the Y(10-10)/1L WSSe (S side down) junction was studied in ML-r2SCAN+rVV10, where its work per unit area to rigidly separate the interface equals 2.60 J/m2.
GdTe₄Br (2L) was studied in ML-r2SCAN+rVV10 (remark: this method failed a lab check), where its separation work equals 0.316 J/m2.
Within ML-r2SCAN+rVV10, amorphous Sb25Sn25Te50 (remark: a learned potential made the glass) is found to have an energy of formation of -0.04 eV per atom.
the amorphous Ge₀.₉Dy₀.₁O₁.₉₅/InGaSb₂ insulator-semiconductor interface was studied in ML-r2SCAN with hybrid band edges (remark: a learned potential made the glass; this method failed a lab check; 4f levels left out), where its electron barrier height equals 1.69 eV.